# Properties predicted by machine learning for materials that may not exist

W(110) [Im-3m] grown on tetragonal Sr₂ZnN₂(001) by ML-r2SCAN+rVV10 (remark: this method failed a lab check) -> work of separation 1.2 J/m^2
cubic TmMg(110) grown on hexagonal MoSe₂(0001) by ML-r2SCAN+rVV10 (remark: this method failed a lab check) -> work of separation 1.1 J/m^2
orthorhombic IrGe(001) grown on orthorhombic SrY₂O₄(001) by ML-r2SCAN+rVV10 (remark: this method failed a lab check) -> work of separation 1.3 J/m^2
cubic BaTe(100) grown on cubic RuTe₂(100) by ML-r2SCAN+rVV10 (remark: this method failed a lab check) -> work of separation 0.6 J/m^2
Fd-3m ZnCr2O4(110) on Fm-3m ZrO2(111) by ML-r2SCAN+rVV10 (remark: this method failed a lab check) -> work of separation 2.0 J/m^2
hexagonal Ho(10-10) grown on W(100) [Pm-3n] by ML-r2SCAN+rVV10 (remark: this method failed a lab check) -> work of separation 4.0 J/m^2
cubic BaF₂(111) grown on cubic BaTe(100) by ML-r2SCAN+rVV10 (remark: this method failed a lab check) -> work of separation 0.4 J/m^2
tetragonal NbPd₃(001) grown on cubic BaTe(100) by ML-r2SCAN+rVV10 (remark: this method failed a lab check) -> work of separation 1.4 J/m^2
cubic Al(110) grown on cubic CaS(100) by ML-r2SCAN+rVV10 (remark: this method failed a lab check) -> work of separation 0.6 J/m^2
hexagonal TaB₂(0001) grown on monoclinic CuAl(001) by ML-r2SCAN+rVV10 (remark: this method failed a lab check) -> work of separation 4.2 J/m^2
P213 RhSi(100) on Pmc21 ScAlN2(010) [wurtzite (10-10)] by ML-r2SCAN+rVV10 (remark: this method failed a lab check) -> work of separation 2.3 J/m^2
rhombohedral Bi₂Te₂S(0001) grown on hexagonal SrP(10-10) by ML-r2SCAN+rVV10 (remark: this method failed a lab check) -> work of separation 0.7 J/m^2
cubic Pt(100) grown on monoclinic Ni₃Sn₄(001), coincidence cell 2 by ML-r2SCAN+rVV10 (remark: this method failed a lab check) -> work of separation 3.8 J/m^2
cubic CdS(110) grown on rhombohedral Pt₂Te₃(0001) by ML-r2SCAN+rVV10 (remark: this method failed a lab check) -> work of separation 0.3 J/m^2
rhombohedral Pt₃Te₄(0001) grown on orthorhombic ZnSb(001) by ML-r2SCAN+rVV10 (remark: this method failed a lab check) -> work of separation 0.4 J/m^2
monoclinic ScNbO₄(110) grown on hexagonal LaBr₃(10-11) by ML-r2SCAN+rVV10 (remark: this method failed a lab check) -> work of separation 0.5 J/m^2
rhombohedral RbErS₂(0001) grown on tetragonal SnO₂(100) by ML-r2SCAN+rVV10 (remark: this method failed a lab check) -> work of separation 0.5 J/m^2
hexagonal Cr₂AlC(0001) grown on hexagonal GaS(0001) by ML-r2SCAN+rVV10 (remark: this method failed a lab check) -> work of separation 1.6 J/m^2
monoclinic Pd₅B₂(100) grown on cubic MgO(100) by ML-r2SCAN+rVV10 (remark: this method failed a lab check) -> work of separation 1.1 J/m^2
orthorhombic Bi₂TeO₆(110) grown on tetragonal Cu₂ZnSiTe₄(103) by ML-r2SCAN+rVV10 (remark: this method failed a lab check) -> work of separation 1.1 J/m^2
monoclinic NbSe₃(001) grown on tetragonal Ba₄As₂O(001) by ML-r2SCAN+rVV10 (remark: this method failed a lab check) -> work of separation 0.8 J/m^2
P41212 SiO2(100) on I4/mmm Bi2O2Se(101) by ML-r2SCAN+rVV10 (remark: this method failed a lab check) -> work of separation 1.8 J/m^2
cubic YPt₃(110) grown on tetragonal InGaAs₂(100) [zincblende (110)], coincidence cell 3 by ML-r2SCAN+rVV10 (remark: this method failed a lab check) -> work of separation 2.8 J/m^2
cubic YNi₂(111) grown on tetragonal MnGa(001), coincidence cell 4 by ML-r2SCAN+rVV10 (remark: this method failed a lab check) -> work of separation 3.6 J/m^2